A fitted model's guesses for materials that may not exist

Fe–W–Zr–B metallic glass (52 at.% Fe, 11 at.% W, 9 at.% Zr and 28 at.% B)
functional: ML-r2SCAN
remark: a learned potential made the glass
formation energy per atom: 0.0 eV atom⁻¹

amorphous As33Ge17Te50
functional: ML-r²SCAN+rVV10
remark: a learned potential made the glass
formation energy per atom: 0.1 eV atom⁻¹